Properties predicted by machine learning for possibly hypothetical materials (not calculations):

Formula & Symmetry & System & Functional & Result \\
\hline
PbEuTe2 & P4/mmm & (001) surface & ML-RPBE & adsorption energy of N by RPBE 2.12 eV \\
beryllium aluminum tin arsenide BeAl2SnAs4 & Pc & (011)-oriented surface & ML-RPBE & adsorption energy of H by RPBE 0.12 eV \\
V2FeCo & I4/mmm & (001) surface & ML-RPBE & adsorption energy of CO by RPBE -2.19 eV \\
hafnium aluminum carbide Hf3AlC2 & P63/mmc & (10-16)-oriented surface & ML-RPBE & adsorption energy of N by RPBE -2.23 eV \\
lanthanum indium oxide La4In2O & I4/mmm & (001)-oriented surface & ML-RPBE & adsorption energy of O by RPBE -1.47 eV \\
Ce-Pd-Ag compound Ce2Pd2Ag & P4/mbm & (201)-oriented surface & an ML model of the study of adsorption in HSE06 (starting from r2SCAN+rVV10's structures) & adsorption energy of O by HSE06 -2.36 eV \\
MgP(BO3)2 & R-3 & (01-12) surface & an ML model of the study of adsorption in HSE06 (starting from r2SCAN's structures) & adsorption energy of H2O by HSE06 -0.92 eV \\
Ti-Cu-Ga compound Ti3Cu4Ga4 & Immm & (121)-oriented surface & an ML model of the study of adsorption in HSE06 (starting from r2SCAN's structures) & adsorption energy of H2O by HSE06 -0.82 eV \\